| Compound | Space group | System | Method | Remark | Result |
|---|---|---|---|---|---|
| ZnAlSbTe | R3m | V on Te's site | ML-DFT-HSE06 | further charges may be stable | ε(0/−1) − Ev 0.41 eV |
| La5Si3 on InAlAs2(110) | - | - | ML-DFT-r2SCAN | - | interfacial energy -1.22 J m-2 |
| CsYbW2O8 | C2/c | - | ML-DFT-r2SCAN | - | enthalpy of formation -2.69 eV atom⁻¹ |
| Cs9In4Sb7 | P-1 | - | ML-r2SCAN+rVV10 | - | shear elastic modulus 6.1 GPa |
| Ir4Mg3Si | I4/mmm | - | ML-DFT-r2SCAN | - | enthalpy of formation -0.55 eV atom⁻¹ |
| a-Si–Zr–O (26.3 at.% Si, 7 at.% Zr and 66.7 at.% O) | - | - | ML-r2SCAN with HSE06's shift | a learned potential made the glass; this method failed a lab check | predicted E_Tauc 6.02 eV |
| AlW gate on a-HfSiO4 | - | - | ML-DFT-r2SCAN | a learned potential made the glass; this method failed a lab check | effective workfunction Φ_eff 3.99 eV |
| HfTa2O7 | P2_12_12_1 | - | ML-DFT-r2SCAN | - | static dielectric constant 32.6 |
| bilayer NaSbO2 | - | - | ML-r2SCAN+rVV10 | this method failed a lab check | work of separation W_sep 0.317 J m-2 |
| GaSb0.4375As0.5625/AlP0.1875As0.8125 heterojunction, coherently strained to (001)-oriented In0.25Ga0.75As | - | - | ML-HSE06 with spin–orbit coupling | this method failed a lab check | valence band offset (GaAs0.5625Sb0.4375 relative to AlAs0.8125P0.1875) 1.05 eV |
| amorphous Nb52Bi31La17 oxide | - | - | ML-DFT-r2SCAN | a learned potential made the glass | static relative permittivity εr 26.1 |
| Pd5CuP | P4/mmm | - | ML-DFT-r2SCAN | - | predicted energy band gap 0.00 eV |
| Sc9Bi5O5 | P4/n | (102) surface | ML-DFT-r2SCAN | - | vacuum work function 3.41 eV |
| TaCoZr amorphous alloy (atomic ratio Ta:Co:Zr = 52:31:17) | - | - | ML-DFT-r2SCAN | a learned potential made the glass | formation energy 0.04 eV atom⁻¹ |
| Fm-3m BaF2(110) on Pm-3m RbHgF3(100) | - | - | ML-r2SCAN+rVV10 | this method failed a lab check | W_sep 0.86 J m-2 |
| Ca2Cr6Pd27Ru | P-42m | - | ML-DFT-r2SCAN | - | enthalpy of formation -0.20 eV atom⁻¹ |